Estimates, from a fitted model

Columns: ML-estimated highest optical mode frequency [THz]; ML-estimated Debye temperature Θ_D [K]; ML-estimated melting temperature T_m [kelvin]; ML-estimated volume per atom [Å³]; ML-estimated incompressibility [GPa]
Ni2.91Na0.09AsO5F = 25.0 494 1694 10.84 134
Na2NiSb3I9Br4 = 6.63 122 567 36.3 15.5
Mn4Sb2O9 = 21.4 461 1747 11.76 148
NiC2S2O6F6 [C2/c] = 51.2 293 513 13.13 18.1
Cs2NaEu(CO)6 [P2_1/c, monoclinic] = 56.4 240 996 17.22 30.3
La11Si4Ir6 = 8.86 187 1534 25.2 75
Nb0.85Hf0.15As = 8.61 417 2133 17.59 165
Al3H5W3C4N12 = 84.8 354 1074 13.45 43.0